In place of calculations or measurements, all entries below give a machine-learned model's estimate of what the named method would yield. Some random noise has been added.

Result for one Ag atom in an interstitial position at the boundary between silicon (111) and a film of lutetium (remark: an idealized interface), surrogate r2SCAN level, interfacial segregation energy: -2.87 eV.
Checked the surrogate r2SCAN interfacial segregation energy for substitutional Mg at the junction of CaGe (CrB type) and SiGe (100) (remark: an idealized interface) and got about -1.43 eV.
System: one In atom in place of a host Ge atom sitting between the erbium monosilicide (CrB type) film and the germanium (110) surface (remark: an idealized interface); functional: surrogate r2SCAN; segregation energy per atom (most stable interface position minus a position inside the semiconductor): -0.9 eV.
In the case of substitutional N at the YRh/silicon (111) interface (remark: an idealized interface), the segregation energy (energy change on moving the dopant from inside the semiconductor to its most stable interface site) from surrogate r2SCAN is about -2.3 eV.
In the surrogate r2SCAN description of the ScNiSi/silicon (100) interface with the Cl_i defect (remark: an idealized interface), the dopant segregation energy (positive if the dopant prefers the semiconductor interior to every interface site) is -4.0 eV.
Next is C at a site normally held by Si at the junction of iridium oxide (rutile type) and silicon (110) (remark: an idealized interface), where surrogate r2SCAN puts the energy of segregation (dopant at the optimal interface site minus dopant in the semiconductor) at -1.2 eV.
System: an extra Nb atom between lattice sites at an interface site in the niobium (bcc)/SiGe (110) stack (remark: an idealized interface); functional: surrogate r2SCAN; interfacial segregation energy (energy at the preferred interface site, taking the semiconductor interior as zero): -2.78 eV.
This section concerns an extra Na atom between lattice sites at the interface that silicon (110) forms with calcium monosilicide (remark: an idealized interface), whose interface segregation energy in surrogate r2SCAN is -0.25 eV.
For the segregation energy per dopant atom for an interface between ScPt3 and silicon (100) containing an extra Pt atom between lattice sites (remark: an idealized interface), the surrogate r2SCAN value is -1.6 eV.
